These calculated values have been blurred a little, so none is exact.

We report the approximate r2SCAN with HSE06 band edges electron barrier for ErSi on AlP(110) (remark: this method failed a lab check: a barrier's change between two contacts on one III–V crystal; this method failed a lab check: a barrier's change between two nitrides or other such compounds on Si or Ge; 4f levels left out) as about 0.4 eV.
This section concerns the Cmcm Pd3S(001)/Fm-3m PbTe(110) contact (remark: this method failed a lab check: a barrier's change between two metals on one substrate), whose electron barrier in approximate r2SCAN+rVV10 with HSE06 band edges is about 0.58 eV.
The predicted electron barrier for Ta2Ni on diamond(111) (remark: this method failed its lab check), using approximate r2SCAN with HSE06 band edges, is 4.1 eV.
Applied to an a-Mg0.6Hf0.4O1.4 gate dielectric on InP (remark: this method failed its lab check), approximate r2SCAN with hybrid band edges, after melting in r2SCAN gives the electron barrier as about 2.40 eV.
Density functional theory with approximate r2SCAN with HSE06 band edges puts the electron barrier for YNi on c-BN(001) (remark: this method failed its lab check) at about 3.39 eV.
Method: approximate r2SCAN+rVV10 with HSE06 band edges; property: electron barrier; structure: the Pnma Ni2Si(001)/I-42d CuBSe2(110) contact (remark: this method failed a lab check: a barrier's change between two metals on one substrate); value: 1.79 eV.
As for the I4/mmm WSi2(101)/F-43m ZrCoBi(110) contact (remark: this method failed a lab check: a barrier's change between two metals on one substrate), the electron barrier with approximate r2SCAN+rVV10 with HSE06 band edges comes out at about 0.8 eV.
For the I4/mmm MoSi2(001)/I-42m Zr3GeO8(001) contact (remark: this method failed a lab check: a barrier's change between two metals on one substrate), the electron barrier expected from approximate r2SCAN+rVV10 with HSE06 band edges is about 1.6 eV.
The value we adopt for the approximate r2SCAN with HSE06 band edges electron barrier of CuSe2 on GaN(000-1) (remark: this method failed its lab check) is about 2.34 eV.
As for the Fm-3m PtSn2(111)/Pnma CaTiO3(010) contact (remark: this method failed a lab check: a barrier's change between two metals on one substrate), the electron barrier with approximate r2SCAN+rVV10 with HSE06 band edges comes out at about 0.69 eV.
Applied to the P6_3/mcm Zr5Ge3(0001)/R-3m KYS2(0001) contact (remark: this method failed a lab check: a barrier's change between two metals on one substrate), approximate r2SCAN+rVV10 with HSE06 band edges gives the electron barrier as about 1.64 eV.
Checked the approximate r2SCAN+rVV10 with HSE06 band edges electron barrier for P4132 Nb3Al2C(110) on Pm-3m Ca3SnO(110) (remark: this method failed a lab check: a barrier's change between two metals on one substrate) and got about 0.34 eV.
Approximate r2SCAN with HSE06 band edges | WIr on InGaP2(110) (remark: this method failed its lab check) | electron barrier | 1.03 eV
Note that the approximate r2SCAN with hybrid band edges electron barrier for an a-Ga0.9Y0.1O1.5 gate dielectric on 4H-SiC (remark: a learned potential made the glass; this method failed a lab check: barrier for electrons) is -0.43 eV.
For reference, the approximate r2SCAN+rVV10 with HSE06 band edges electron barrier for Pa-3 CuS2(100) on Pbcn CaB2O4(001) (remark: this method failed a lab check: a barrier's change between two metals on one substrate) is about 4.72 eV.
If approximate r2SCAN with HSE06 band edges is used for MoSi2 on Si(110), with interfacial Pd (remark: this method failed its lab check), the resulting electron barrier is about 0.80 eV.
The approximate r2SCAN+rVV10 with HSE06 band edges functional places the electron barrier for P63/mmc AuSn(0001) on P-3m1 Ge2Sb2Te5(0001) (remark: this method failed a lab check: a barrier's change between two metals on one substrate) at -0.17 eV.
